{"compound": "Gd2FeSbO8", "space_group": "Cmmm", "method": "ML-HSE", "predicted electronic band gap [eV]": 0.7}
{"compound": "Mn2TeCl2", "space_group": "Ibam", "method": "ML-HSE", "predicted electronic band gap [eV]": 3.1}
{"compound": "HgAu(BF4)F6", "space_group": "P3", "method": "ML-HSE", "predicted electronic band gap [eV]": 3.5}
{"compound": "Sr3AlSb2P", "space_group": "Cmce", "method": "ML-HSE", "predicted electronic band gap [eV]": 1.2}
{"compound": "BaAl2Te4", "space_group": "P4/nbm", "method": "ML-HSE", "predicted electronic band gap [eV]": 2.3}
{"compound": "TiPdSO5", "space_group": "I41/a", "method": "ML-HSE", "predicted electronic band gap [eV]": 2.0}
{"compound": "Mg6Cd4Sn5Se20", "space_group": "P21/c", "method": "ML-HSE", "predicted electronic band gap [eV]": 1.9}
{"compound": "BiV3O9", "space_group": "P21/m", "method": "ML-HSE", "predicted electronic band gap [eV]": 3.4}
{"compound": "Rb4Ag2NAs", "space_group": "Amm2", "method": "ML-HSE", "predicted electronic band gap [eV]": 1.6}
{"compound": "FePuCoS4", "space_group": "Imma", "method": "ML-HSE", "predicted electronic band gap [eV]": 0.4}
{"compound": "AgCd2AlS4", "space_group": "Pmn21", "method": "ML-DD-r2SCANH with spin-orbit coupling", "predicted electronic band gap [eV]": 3.1}
{"compound": "Mg2MnPuO6", "space_group": "R3", "method": "ML-HSE", "predicted electronic band gap [eV]": 2.0}
{"compound": "RaSnF6", "space_group": "R-3m", "method": "ML-HSE", "predicted electronic band gap [eV]": 7.4}
{"compound": "LiMnSi2O6", "space_group": "C2/c", "method": "ML-HSE", "predicted electronic band gap [eV]": 3.1}
{"compound": "Li6Au2Se5S3", "space_group": "Pm", "method": "ML-DD-RSH-CAM with spin-orbit coupling", "predicted electronic band gap [eV]": 2.2}
{"compound": "RuBr2 (ruthenium(II) bromide)", "space_group": "P-3m1", "method": "ML-HSE", "predicted electronic band gap [eV]": 2.3}